A S-on-In antisite defect ($\mathrm{S_{In}}$) in B1 Cu2 In1 S4 (I$\bar{4}$) (growth conditions most conducive to defect formation) was studied in ML-r2SCAN with HSE06 band edges (remark: further charges may be stable), where its defect formation energy with E$_F$ halfway between the VBM and CBM equals 1.88 eV. Within ML-r2SCANh, Na1 O7 S2 Tl1 (P$\bar{1}$) is found to have a high-frequency dielectric constant ε$_∞$ of 2.56. Within ML-DFT-r2SCAN, Ag15 Al6 Ba5 Sc4 (Pmmm) is found to have a bulk elastic modulus of 57 GPa. Within an ML model of the study of adsorption in HSE06+D4 (starting from r2SCAN's structures), Be12 Cu5 Ni1 Pd2 Sc1(101) surface (Pnma) is found to have an adsorption energy E$_{ads}$ of CO calculated using HSE06 with the D4 dispersion correction of -1.98 eV. A dilute Se impurity in In (indium) (I4/mmm) was studied in ML-DFT-r2SCAN, where its ΔH$_{sol}$ (elemental solute reference) equals -0.08 eV. Ta5Si3 on BAs(110) was studied in ML-DFT-r2SCAN, where its interfacial energy σ equals 1.70 J/m^2. Within ML-r2SCAN+rVV10, TaC(100) on top of LiI(110), fit 2 (remark: this method failed a lab check) is found to have an ideal work of separation (W$_{sep}$) of 0.47 J/m^2. Within ML-DFT-r2SCAN, Au1 La1 Tl2 (I4/mmm) is found to have a ΔE$_f$ of -0.54 eV per atom. Within ML-DFT-r2SCAN, ScBO$_3$ (scandium borate) (C2/c) (remark: without LO-TO splitting) is found to have a highest phonon wavenumber at q = 0 (without LO–TO splitting) of 1139 cm^-1. Within ML-DD-RSH-CAM, a Sb vacancy ($\mathrm{V_{Sb}}$) in Cd1 Ga1 Sb1 Se1 (Pca2$_1$) (remark: further charges may be stable) is found to have a (1-/0) thermodynamic transition level above the valence band edge of 0.79 eV. amorphous 44Ta$_2$O$_5$-38Bi$_2$O$_3$-18Ga$_2$O$_3$ (mol%) was studied in ML-DFT-r2SCAN (remark: a learned potential made the glass), where its static dielectric constant equals 21.6. S1 Zn1 Zr2(10$\bar{1}$) surface (P2$_1$/m) was studied in ML-DFT-r2SCAN, where its surface energy σ equals 1.23 J/m^2. A neutral O vacancy in FeNiO3 (Pnma) (O-rich) was studied in ML-r2SCAN+U, where its formation enthalpy equals 1.63 eV. Within ML-r2SCAN with HSE06's shift, a-Li$_{23}$S$_{65}$Te$_{12}$ (remark: a learned potential made the glass; this method failed a lab check) is found to have an estimated E$_{Tauc}$ of 1.69 eV. Within ML-DFT-r2SCAN, CsLi3WO5 (C2/m) (at 300 K) is found to have an isotope-pure lattice thermal conductivity (LTC) of 2.09 W/m-K. O12 Th1 Zr5(010) surface (Cmmm) was studied in ML-DFT-r2SCAN, where its IP equals 7.21 eV. LaAu2(MoO4)4 (C2/m) was studied in ML-DFT-r2SCAN, where its hole effective mass equals 7.2 m_e. Within ML-r2SCAN+rVV10, melt-quenched amorphous aluminum silicon zirconium oxynitride (Si/(Al+Si+Zr) = 0.18, Zr/(Al+Si+Zr) = 0.13, N/(N+O) = 0.07) (remark: a learned potential made the glass) is found to have an energy of formation from the elements of -3.06 eV per atom. Cu5 In1 O4 (P$\bar{3}$m1) was studied in ML-DFT-r2SCAN, where its ΔE$_f$ equals -0.72 eV per atom. The (21$\bar{3}$0) face of YBr$_3$ (yttrium(III) bromide) (P6$_3$/m) (from the bulk band edges) was studied in ML-r2SCAN+rVV10, where its IP equals 7.53 eV. Within ML-DFT-r2SCAN, H8 Hf1 O12 Zr3 (Imm2) is found to have an estimated energy gap of 4.38 eV. Rh$_3$Te$_2$ on an InP(001) substrate was studied in ML-DFT-r2SCAN, where its interfacial energy σ equals 0.22 J/m^2. Within ML-DFT-HSE06, Ho2Te4O11 (C2/c) is found to have a high-frequency dielectric constant ε$_∞$ of 4.19. Mg2 N3 Ta1(100) surface (C2/c) (from the bulk band edges) was studied in ML-DFT-r2SCAN, where its IP equals 3.89 eV.